Estimated by a model fitted to DFT

Within ML-predicted r2SCAN+rVV10, I4/mmm WSi2(110) on P6/mmm LaZn5(0001) is found to have a work of separation W_sep of 3.17 J m⁻².

Im-3m Cr(111) on P63/mmc WS2(0001) was studied in ML-predicted r2SCAN+rVV10 (remark: this method failed a lab check: work of separation), where its work of separation W_sep equals 1.12 J m⁻².

Fm-3m Ca(110) on I4/m Ti4O5(101) was studied in ML-predicted r2SCAN+rVV10, where its work of separation W_sep equals 1.96 J m⁻².

Within ML-predicted r2SCAN+rVV10, I-4 Ni3P(101) on P63/mmc TaS2(0001) is found to have a work of separation W_sep of 1.44 J m⁻².